Machine-learning estimates, not calculations

orthorhombic Rh<sub>2</sub>O<sub>3</sub> (100)/monoclinic ZrS<sub>3</sub> (001) junction
functional: surrogate r2SCAN+rVV10
ideal work of separation (W<sub>sep</sub>): 1.1 J/m^2

hexagonal Ti (0001)/monoclinic InTaO<sub>4</sub> (010) junction
functional: surrogate r2SCAN+rVV10
remark: this method failed a lab check: work of separation
ideal work of separation (W<sub>sep</sub>): 3.6 J/m^2

orthorhombic CaNb<sub>2</sub>O<sub>4</sub> (100)/tetragonal AgAlSe<sub>2</sub> (101) junction
functional: surrogate r2SCAN+rVV10
ideal work of separation (W<sub>sep</sub>): 1 J/m^2

hexagonal SrCuAs (10-10)/monoclinic As<sub>2</sub>Se<sub>3</sub> (010) junction
functional: surrogate r2SCAN+rVV10
ideal work of separation (W<sub>sep</sub>): 0.7 J/m^2

Fd-3m Bi2Ir2O7(111) on P-3m1 TiSe2(0001)
functional: surrogate r2SCAN+rVV10
ideal work of separation (W<sub>sep</sub>): 1 J/m^2

cubic CoSi (100)/δ-ZnCl<sub>2</sub> (100) junction
functional: surrogate r2SCAN+rVV10
remark: this method failed a lab check: work of separation
ideal work of separation (W<sub>sep</sub>): 0.9 J/m^2

bcc Mo (110)/marcasite-type NiSb<sub>2</sub> (010) junction
functional: surrogate r2SCAN+rVV10
ideal work of separation (W<sub>sep</sub>): 2.7 J/m^2

δ-NbN (100)/cubic RuAl (110) junction
functional: surrogate r2SCAN+rVV10
ideal work of separation (W<sub>sep</sub>): 3.4 J/m^2

cubic TiCoSb(110) on top of cubic Tl2PtCl6(110)
functional: surrogate r2SCAN+rVV10
ideal work of separation (W<sub>sep</sub>): 1.6 J/m^2

Pnma Ni2Ge(001) on I41/a SrWO4(001)
functional: surrogate r2SCAN+rVV10
remark: this method failed a lab check: work of separation
ideal work of separation (W<sub>sep</sub>): 1 J/m^2

cubic Fe (110)/cubic TiIr<sub>3</sub> (111) junction
functional: surrogate r2SCAN+rVV10
ideal work of separation (W<sub>sep</sub>): 5.2 J/m^2

C2/c Cu6Sn5(100) on Fd-3m ScNi2(100)
functional: surrogate r2SCAN+rVV10
ideal work of separation (W<sub>sep</sub>): 2.9 J/m^2

cubic Cu<sub>3</sub>Au (100)/cubic CsAu (100) junction
functional: surrogate r2SCAN+rVV10
remark: this method failed a lab check: work of separation
ideal work of separation (W<sub>sep</sub>): 1.5 J/m^2

Mg (0001) on a scheelite-type HfGeO<sub>4</sub> (001) substrate
functional: surrogate r2SCAN+rVV10
remark: this method failed a lab check: a work of adhesion's change between two substrates
separation work: 1.3 J/m^2

CsCl-type HoHg (100)/α-Ti<sub>3</sub>AlC<sub>2</sub> (0001) junction
functional: surrogate r2SCAN+rVV10
ideal work of separation (W<sub>sep</sub>): 3.3 J/m^2

I41/a CaWO4(112) on C2/c BiO2(111)
functional: surrogate r2SCAN+rVV10
ideal work of separation (W<sub>sep</sub>): 1.2 J/m^2

1T-PtTe<sub>2</sub> (0001)/cubic K<sub>2</sub>PdCl<sub>6</sub> (111) junction
functional: surrogate r2SCAN+rVV10
remark: this method failed a lab check: work of separation
ideal work of separation (W<sub>sep</sub>): 0.4 J/m^2

body-centered tetragonal In (101)/cubic BaSe (100) junction
functional: surrogate r2SCAN+rVV10
remark: this method failed a lab check: work of separation
ideal work of separation (W<sub>sep</sub>): 0.5 J/m^2

tetragonal CrO<sub>2</sub> (110)/TaN (11-20) [P-62m] junction
functional: surrogate r2SCAN+rVV10
ideal work of separation (W<sub>sep</sub>): 1.2 J/m^2

hexagonal NbN (10-12)/orthorhombic Ni<sub>2</sub>Ge (101) junction
functional: surrogate r2SCAN+rVV10
ideal work of separation (W<sub>sep</sub>): 3.9 J/m^2

cubic LaCd (100)/cubic LiCl (100) junction
functional: surrogate r2SCAN+rVV10
remark: this method failed a lab check: work of separation
ideal work of separation (W<sub>sep</sub>): 0.5 J/m^2

monoclinic Bi<sub>2</sub>In<sub>4</sub>S<sub>9</sub> (001)/tetragonal Sr<sub>2</sub>ZnN<sub>2</sub> (001) junction
functional: surrogate r2SCAN+rVV10
ideal work of separation (W<sub>sep</sub>): 1 J/m^2

cubic LaMg (110)/orthorhombic HfSi (001) junction
functional: surrogate r2SCAN+rVV10
ideal work of separation (W<sub>sep</sub>): 2.2 J/m^2

P-421c Pd4Se(110) on P4/nmm PaAs2(001)
functional: surrogate r2SCAN+rVV10
ideal work of separation (W<sub>sep</sub>): 2.8 J/m^2

fluorite-type NiSi<sub>2</sub> (110)/orthorhombic PtO<sub>2</sub> (100) junction
functional: surrogate r2SCAN+rVV10
remark: this method failed a lab check: work of separation
ideal work of separation (W<sub>sep</sub>): 4.3 J/m^2

C15 MgCu<sub>2</sub> (111)/orthorhombic TiSi (001) junction
functional: surrogate r2SCAN+rVV10
ideal work of separation (W<sub>sep</sub>): 2.9 J/m^2

monoclinic Hf<sub>2</sub>Te (100)/hexagonal perovskite Ba<sub>5</sub>Ta<sub>4</sub>O<sub>15</sub> (0001) junction
functional: surrogate r2SCAN+rVV10
remark: this method failed a lab check: work of separation
ideal work of separation (W<sub>sep</sub>): 0.8 J/m^2

orthorhombic FeAl<sub>6</sub> (111)/trigonal SiO<sub>2</sub> (10-11) junction
functional: surrogate r2SCAN+rVV10
remark: this method failed a lab check: work of separation
ideal work of separation (W<sub>sep</sub>): 2.1 J/m^2

fcc Au (111)/bcc Na (100) junction
functional: surrogate r2SCAN+rVV10
ideal work of separation (W<sub>sep</sub>): 1.4 J/m^2

cubic BaMoO<sub>3</sub> (100)/cubic TaIr<sub>3</sub> (100) junction
functional: surrogate r2SCAN+rVV10
ideal work of separation (W<sub>sep</sub>): 3.8 J/m^2

P3121 Te(10-10) on R-3m Al4C3(0001)
functional: surrogate r2SCAN+rVV10
ideal work of separation (W<sub>sep</sub>): 0.4 J/m^2

tetragonal Ta<sub>2</sub>Ni (110)/WC-type MoP (10-10) junction
functional: surrogate r2SCAN+rVV10
ideal work of separation (W<sub>sep</sub>): 4.5 J/m^2